Estimates, from a fitted model

Table. ML-estimated heat of formation [eV/at.].
PbCo$_{3}$ 0.16
Sr$_{2}$CaCoW$_{2}$O$_{10}$ -2.68
Mg$_{2}$SiH$_{2}$O$_{5}$ -2.59
BiOF$_{0.1}$Cl$_{0.9}$ -1.41
Sn$_{0.9888}$Fe$_{0.0412}$O -1.44
scandium(II) fluoride -3.69
TiInAgS4 -0.92
RhCu 0.03